Learned estimates of DFT results for materials that may not exist (not simulated directly)

Formula  Symmetry  System  Functional  Remark  E_vac − E_VBM [eV]
yttrium oxyorthogermanate (110) surface  C2/c  from the bulk band edges  ML-HSE06 hybrid DFT  -  7.90
trizinc diborate (0001) surface  R-3c  from the bulk band edges  ML-r2SCAN meta-GGA  -  6.69
NaLiYScS4 (0001) surface  R-3m  from the bulk band edges  ML-HSE06 hybrid DFT  -  4.14
Tl2SrO2 (10-10) surface  P6_3/mmc  from the bulk band edges  ML-r2SCAN meta-GGA  -  4.39
SrFe2Sb2(PO4)6  R-3  (10-14) surface, from the bulk band edges  ML-HSE06 hybrid DFT  -  8.90
SrP2 (001) surface  P2_1/c  from the bulk band edges  ML-r2SCAN+rVV10  -  3.77
Cs2Cu2CrS4  P42/mcm  (001) surface, from the bulk band edges  ML-HSE06 hybrid DFT  -  2.01
Zn2Sn2BiAs3 (121) surface  P4_2/m  from the bulk band edges  ML-HSE06 hybrid DFT  -  4.81
copper tantalum telluride (010) surface  Fmm2  from the bulk band edges  ML-HSE06 hybrid DFT  -  4.93
CdNb2O6  C2/m  (001) surface, from the bulk band edges  ML-HSE06 hybrid DFT  -  7.26
Ba3Sr3Ti4O14  I4/mmm  (112) surface, from the bulk band edges  ML-HSE06 hybrid DFT  -  5.59
NdVO3 (001) surface  P2_1/m  from the bulk band edges  ML-r2SCAN+U  4f levels left out  4.22
Bi4Zr3O12 (01-2) surface  P-1  from the bulk band edges  ML-r2SCAN meta-GGA  -  5.71
Si12H8Ba2O6 (100) surface  P2_1/c  from the bulk band edges  ML-r2SCAN+rVV10  -  4.65
Zn3MnS4  P-4m2  (114) surface, from the bulk band edges  ML-HSE06 hybrid DFT  -  6.67
Sr2NiTeO6 (100) surface  P2_1/c  from the bulk band edges  ML-HSE06 hybrid DFT  -  7.00